Si3N4 [P63/m], Al on Si's site | an ML model of the study of a defect (r²SCAN, against HSE06's band edges) (remark: further charges may be stable) | formation energy of the defect with the Fermi level at mid-gap, under growth conditions that favour it: -0.1 eV
KYS<sub>2</sub> [#19] | ML-r²SCANh | static relative permittivity: 11
SiS4 [P-4] | ML-r²SCAN+rVV10 | estimated band gap: 2.4 eV
NaEuPbO3 [C2/m] | ML-DFT-r2SCAN (remark: without LO-TO splitting) | highest phonon wavenumber at q = 0 (without LO–TO splitting): 504 cm-1
amorphous Sb oxide | ML-DFT-r2SCAN (remark: a learned potential made the glass) | estimated E<sub>g</sub> (with band tails): 2.3 eV
V<sub>3</sub>C<sub>2</sub>H [#166] | ML-DFT-r2SCAN | average linear thermal expansion coefficient at 300 K: 7 ×10⁻⁶ K⁻¹
Zn<sub>2</sub>Si<sub>2</sub>AsSb<sub>3</sub> [#5], vacancy on the Zn sublattice | ML-DD-RSH-CAM (remark: further charges may be stable) | trap level E<sub>t</sub> − E<sub>v</sub> (1+/0): 0.0 eV
Ni<sub>5</sub>Ga<sub>3</sub>Zn<sub>2</sub>K<sub>10</sub> [#63] | ML-DFT-r2SCAN | estimated band gap: 0.0 eV
glassy La<sub>18.3</sub>Al<sub>9.9</sub>Hf<sub>6.5</sub>Si<sub>3.4</sub>O<sub>62</sub> | ML-r²SCAN with HSE06's shift (remark: a learned potential made the glass; this method failed a lab check) | estimated Tauc gap: 5.7 eV
CsPd4O2 [Cmmm], (010) surface | an ML model of the study of adsorption in HSE06 (starting from r²SCAN's structures) | HSE06 ΔE<sub>ads</sub>(O): 2.3 eV
glassy Al<sub>21.1</sub>P<sub>13.5</sub>O<sub>65.4</sub> | ML-r²SCAN+rVV10 (remark: a learned potential made the glass) | E-modulus: 88 GPa
Zn3Ag6I5F10 [Cmcm] | ML-DFT-r2SCAN | plasma frequency ω<sub>p</sub>: 1.4 eV
junction between Ga<sub>0.5</sub>Al<sub>0.5</sub>N and Al<sub>0.9375</sub>In<sub>0.0625</sub>N on a (0001) GaN substrate | ML-HSE06 + spin-orbit coupling (remark: this method failed a lab check) | conduction-band offset (second layer minus the first layer): 0.4 eV
glassy antimony-selenium-sulfur (23 at.% Sb, 33 at.% Se and 44 at.% S) | ML-DFT-r2SCAN (remark: a learned potential made the glass) | static dielectric constant: 15
Bi [R-3m], dilute Sn solute | ML-r²SCAN+rVV10 | enthalpy of solution from the pure element: 0.2 eV
Sr2(HPO3)F2 [Pnma], at 300 K | ML-r²SCAN+U | k<sub>L</sub> (no isotope scattering): 1.8 W/mK
Al<sub>6</sub>Si<sub>19</sub>Hg<sub>3</sub>Sb<sub>3</sub>As<sub>9</sub> [#4], (001)-oriented surface | ML-r²SCAN+rVV10 | ionisation energy: 5.0 eV
Ag<sub>2</sub>HfCeRb<sub>2</sub>F<sub>12</sub> [#2] | ML-DFT-r2SCAN | estimated band gap: 0.9 eV
amorphous Zn78W22 oxide | ML-r²SCAN+rVV10 (remark: a learned potential made the glass) | mass density (ρ): 6.0 g/cm3
Ca<sub>2</sub>O<sub>5</sub>S [#12] | ML-DFT-r2SCAN (remark: without LO-TO splitting) | highest phonon wavenumber at q = 0 (without LO–TO splitting): 1189 cm-1
LiBaAlWO6 [P1] | ML-DFT-r2SCAN | ΔE<sub>f</sub>: -2.8 eV per atom
trigonal MgCl<sub>2</sub>(0001)/cubic CdSe(110) | ML-r²SCAN+rVV10 with HSE06 band edges | valence-band offset (film minus the substrate): -2.9 eV
Ga<sub>3</sub>V [#71], (112)-oriented surface | an ML model of the study of adsorption in HSE06+D4 (starting from r²SCAN's structures) | HSE06-D4 E<sub>ad</sub> of H: -0.4 eV
fluorite CaF<sub>2</sub>(111)/α-SeO<sub>2</sub>(100) | ML-r²SCAN+rVV10 with HSE06 band edges | valence-band offset (film minus the substrate): -0.3 eV
Ir<sub>2</sub>FeTaMg<sub>2</sub> [#65] | ML-DFT-r2SCAN | shear modulus G: 80 GPa
a-GeO<sub>2</sub>/monolayer MoTe<sub>2</sub> interface | ML-r²SCAN with hybrid band edges (remark: a learned potential made the glass; this method failed a lab check) | conduction-band offset (insulator minus the semiconductor): 0.1 eV
BiBa<sub>2</sub>TlCs<sub>4</sub>O<sub>6</sub> [#160] | ML-DFT-HSE06 | estimated band gap: 2.7 eV
Bi4IrO9 [P1] | ML-DFT-r2SCAN (remark: without LO-TO splitting) | highest phonon wavenumber at q = 0 (without LO–TO splitting): 702 cm-1
cubic Nb<sub>3</sub>Sn(100)/tetragonal TiAlN<sub>2</sub>(001) [rock salt (100)] | ML-r²SCAN+rVV10 (remark: this method failed a lab check) | interfacial work of separation: 2.9 J m-2
IrLaO<sub>5</sub> [#2], (001)-oriented surface | ML-DFT-r2SCAN | work function φ: 6.3 eV
Sn<sub>3</sub>V<sub>5</sub> [#189] | ML-DFT-r2SCAN | incompressibility: 95 GPa
Fe<sub>3</sub>MnP<sub>4</sub> [#6], (11-1)-oriented surface | ML-DFT-r2SCAN | E<sub>ads</sub>(S) from r2SCAN: -1.2 eV